RhSi (110) on an AlGaAs2 (100) [zincblende (110)] substrate by ML-r2SCAN+rVV10 with HSE06 band edges (remark: this method failed a lab check) => Φ_Bn 1.0 eV
glassy Ta2O5–HfO2–ZrO2 (73.9 mol% Ta2O5, 19.1 mol% HfO2, 7 mol% ZrO2) by ML-r2SCAN (remark: a learned potential made the glass) => static dielectric constant 19
Ga2V3Br8 [P-1], (010)-oriented surface by ML-r2SCAN+U => surface formation energy 0.1 J m⁻²
HfTa3B4 [Pm-3m] by ML-r2SCAN => electron-phonon resistivity at 300 K 11 μΩ·cm
amorphous Al48Hf37Ti15 oxide by ML-r2SCAN+rVV10 (remark: a learned potential made the glass) => density (d) 6.1 g cm⁻³
Ag2V2O5F2 [C2/c] by ML-r2SCAN and r2SCAN+rVV10 => low-frequency dielectric constant 14
monolayer ZrNCl/Pd (100) interface by ML-r2SCAN+rVV10 => unrelaxed work of separation W_sep 0.6 J m⁻²
monolayer GaSe/Nb2CS2 interface by ML-r2SCAN+rVV10 with HSE06 band edges (remark: this method failed a lab check) => Φ_Bn 2.2 eV
Ca2YbSbO6 [P-3m1] by ML-PBE0 (remark: without LO-TO splitting) => ω_max(Γ) 729 cm-1
Ca2Te3O8 [C2/c], neutral O vacancy, O-rich by ML-r2SCANh => ΔE_f 2.9 eV
YSb on InGaP2(110) by ML-r2SCAN => interface energy per unit area 0.1 J m⁻²
Th4Zr4P7 [R3m] by ML-r2SCAN => bulk modulus K 125 GPa
β-Al1.5Ga0.5O3/β-Al1.25Ga0.75O3 heterostructure (substrate: β-Al0.25Ga1.75O3(001)) by an ML model of a dielectric-dependent hybrid+SOC (remark: this method failed a lab check) => valence band offset (β-Al1.5Ga0.5O3 relative to β-Al1.25Ga0.75O3) -0.1 eV
scheelite YPO4, P_i by ML-DD-RSH-CAM (remark: further charges may be stable) => (+/0) charge transition level above the VBM 5.9 eV
Rb2KGaAs2 [Ibam] by ML-r2SCAN+rVV10 => average electron effective mass 0.17 m₀
amorphous SiO2/HfO2 with a mixed-oxide dipole layer (75% Sm, 25% Gd) by ML-r2SCAN (remark: a learned potential made the glass; this method failed a lab check; the HfO2 is largely crystalline) => V_th shift -0.49 V
BaMgMoO5 [P-1] by ML-r2SCAN => predicted energy gap 3.0 eV
Si0.34375Ge0.65625/Si0.96875Ge0.03125 on AlP(001) by ML-HSE06+SOC (remark: this method failed a lab check) => conduction band offset (Si0.96875Ge0.03125 relative to Si0.34375Ge0.65625) -0.4 eV
LaYTiO5 [Pnma] by ML-r2SCAN+rVV10 => predicted energy gap 3.8 eV
SrZr0.25Hf0.75O3/CaSnO3 heterostructure (substrate: K0.5Ag0.5Ta0.75Sb0.25O3(001)) by an ML model of a dielectric-dependent hybrid+SOC (remark: this method failed a lab check) => conduction band offset (CaSnO3 relative to SrZr0.25Hf0.75O3) -1.6 eV
I4/mmm RbAgO(100) on R-3c Al2O3(0001) by ML-r2SCAN+rVV10 (remark: this method failed a lab check) => work of separation (WoS) 1.3 J m⁻²
CuTe (001) on a hexagonal MoS2 (0001) substrate by ML-r2SCAN+rVV10 with HSE06 band edges (remark: this method failed a lab check) => Φ_Bn 0.7 eV
ZnTe/Zn0.5Cd0.5Se on InP(001) by ML-HSE06+SOC (remark: this method failed a lab check) => valence band offset (ZnTe relative to Zn0.5Cd0.5Se) 1.0 eV
CaZr2O2N2 [R-3m] by ML-r2SCAN => mean κ_lat at 300 K with no phonon–isotope scattering (r2SCAN phonon BTE) 12 W/m·K